Predictions of a model fitted to DFT (not calculations):

According to ML-r²SCAN, crystalline Ti3MgN4 on amorphous ZrO2 with 4.5 O/nm² between them (remark: a learned potential made the glass; this method failed a lab check) has an effective metal work function of 4.50 eV.
At the ML-r2SCAN+D3 level, amorphous Ga–Ge–Te–Se (26 at.% Ga, 12 at.% Ge, 6 at.% Te and 56 at.% Se) (remark: a learned potential made the glass) shows a formation energy per atom of -0.42 eV atom⁻¹.
According to an ML model of a dielectric-dependent hybrid+SOC, β-Al0.75Ga1.25O3/β-Al0.75In0.5Ga0.75O3, coherently strained to (010)-oriented β-Al0.5In0.25Ga1.25O3 (remark: this method failed a lab check) has a conduction band step from the first layer to the second layer of -0.77 eV.
According to ML-r2SCAN with HSE06 band edges, Nb4N5 on AlN(0001) (remark: this method failed a lab check) has an electron barrier height of 2.92 eV.
According to an ML model of the study of adsorption in HSE06+D4 (starting from r2SCAN+rVV10's structures), a Fe2GeS(110) slab (I-42d) has an energy of adsorption of hydrogen from D4-corrected HSE06 of -0.23 eV.
According to ML-r²SCAN, the strontium nickel oxide Sr12Ni6O25 (C222) has a bulk modulus B of 111 GPa.
According to ML-r²SCAN, LiBi3O4At2 (Amm2) has an E_f of -1.23 eV atom⁻¹.
At the ML-HSE06 on a learned potential's paths level, Al diffusing interstitially in Al2TeS2 (Cc) (ion charge: 1, path: the easiest) shows an activation energy for migration of 0.88 eV.
According to ML-r2SCAN+rVV10, Tl8As7P (F-43m) has a mean linear CTE at 300 K of 6.5 ppm/K.
At the ML-r2SCAN+U level, the zirconium tantalum magnesium oxide ZrTaMgO5 (Cmcm) shows a bulk modulus B of 169 GPa.
At the ML-r2SCAN+rVV10 level, the (01-12) surface of Mn2InCr3Se8 (R-3m) shows a VBM depth below vacuum of 5.53 eV.
At the ML-r2SCAN+rVV10 level, ordered Zn0.75Cd0.1875Hg0.0625S (P-1) shows an E_f of -0.86 eV atom⁻¹.